Surrogate-model predictions

Formula & System & Functional & Remark & Depth of the +1/-1 level below the CBM [eV] \\
\hline
zinc-blende GaAs & interstitial H next to interstitial O & surrogate HSE06 & shallow levels aren't counted & 0.35 \\